# ML estimates for materials that may not exist (not first-principles results)

BiFMg₁₆O₃₁Si₇ (2 4 1̄) in Cm, from the bulk band edges by ML-HSE -> ionization potential 6.49 eV
half-Heusler BiNdPd (1 1 0), from the bulk band edges by ML-HSE (remark: 4f levels left out) -> ionization potential 3.55 eV
Y(OH)₃ (yttrium hydroxide) in P6₃/m, (112̄0) surface, from the bulk band edges by ML-r²SCAN -> ionization potential 5.81 eV
Cs₂CuF₆Pb (2 1 0) in Fm3̄m, from the bulk band edges by ML-HSE -> ionization potential 5.98 eV
Sc2SiO5 in C2/c, (20-1) surface, from the bulk band edges by ML-r²SCAN -> ionization potential 7.49 eV
Al₂F₄Se (1 0 1̄) in C2, from the bulk band edges by ML-HSE -> ionization potential 8.19 eV
NiCl2 in P42/mnm, (110) surface, from the bulk band edges by ML-HSE -> ionization potential 8.50 eV
Ni2HfO4 in Cmmm, (151) surface, from the bulk band edges by ML-HSE -> ionization potential 6.65 eV
NaNbNdO₅Rb (1 0 0) in P4/nmm, from the bulk band edges by ML-r²SCAN (remark: 4f levels left out) -> ionization potential 4.10 eV
As₂CaGa₂ (011̄2) in R3̄m, from the bulk band edges by ML-HSE -> ionization potential 2.96 eV
PbS₄Sb₂ (2 1 0) in Pnma, from the bulk band edges by ML-HSE -> ionization potential 5.63 eV
Ga₄O₁₁ScSm₃ (0 1 0) in Cm, from the bulk band edges by ML-HSE (remark: 4f levels left out) -> ionization potential 5.14 eV
AgAsNa₂O₄ (0 1 0) in P1̄, from the bulk band edges by ML-r²SCAN+rVV10 -> ionization potential 5.09 eV
La₂Hf₂O₇ (lanthanum hafnate) in C2/m, (0 0 1) surface, from the bulk band edges by ML-r²SCAN -> ionization potential 6.09 eV
Al₆Ga₅O₂₇Sm₃Zn₆ (0 1 0) in Pmn2₁, from the bulk band edges by ML-HSE (remark: 4f levels left out) -> ionization potential 7.74 eV
Ba₂O₅Tb₂ (0 1 1) in P2₁/c, from the bulk band edges by ML-HSE (remark: 4f levels left out) -> ionization potential 4.64 eV